compound	space group	system	theory	remark	result
CaAuSi2	P21/m, monoclinic	-	ML-r2SCAN	-	estimated band gap 0.0 eV
BaSrMnTe3	Cmcm	-	ML-r2SCAN+rVV10	-	mean electron mass 0.6 m_e
Sr2MnCu10Sn2P2	P3, trigonal	-	ML-r2SCAN	-	plasma frequency 3.1 eV
ErAu2/4H-SiC(0001) Schottky contact	-	-	ML-r2SCAN	-	interface energy 1.8 J/m²
V2Ga	I4/mmm, tetragonal	-	ML-r2SCAN	-	shear modulus 81 GPa
Li2GeMnPt2O8	C2/m	-	ML-HSE06	-	estimated band gap 2.7 eV
InP3/InGaP2(110) Schottky contact	-	-	ML-r2SCAN with HSE06 band edges	this method failed a lab check	electron barrier 0.9 eV
melt-quenched amorphous 84TiO2–16SiO2 (mol%)	-	-	ML-r2SCAN+rVV10	a learned potential made the glass	density 3.6 g/cm³
monolayer HfS2 on Al(100)	-	-	ML-r2SCAN+rVV10	-	unrelaxed work of separation 0.4 J/m²
interface of β-In0.5Al1.5O3 with β-Ga1.75In0.25O3 (substrate: β-Al1.25Ga0.75O3(001))	-	-	an ML model of a dielectric-dependent hybrid + SOC	this method failed a lab check	electron barrier from the first layer into the second -1.0 eV
Pr2ZrS5	Pnma, orthorhombic	-	ML-HSE06	4f levels left out	estimated band gap 1.9 eV
melt-quenched amorphous As49Si7S31Se13	-	-	ML-r2SCAN+D3	a learned potential made the glass	estimated gap without tail states 1.8 eV
LaScNi7	R-3m, rhombohedral	La/Ni site exchange, charge: 0	ML-r2SCAN	-	energy to exchange two nearby atoms 3.1 eV
SrZn(CN2)2	Pbca, orthorhombic	-	ML-r2SCAN	-	electronic permittivity 3.4
Sc5HfSe8(11-22)	P-62m, hexagonal	-	an ML model of the study of adsorption in HSE06 (starting from r2SCAN's structures)	-	adsorption energy of S by HSE06 -2.1 eV
ZrAg(221)	Pm-3m, cubic	-	ML-LDA	-	work function 4.0 eV